triclinic Dy2NiGe4O12 (space group P-1), Ni vacancy diffusion, ion charge: 2, path: the easiest; ML-r2SCAN on a learned potential's paths; migration barrier 2.0 eV